Machine-learning estimates for real and hypothetical materials (not calculations).

According to ML-DFT-r2SCAN, Ta4Nb4Rh (I4/mmm) has a modulus of elasticity in shear of 65 GPa.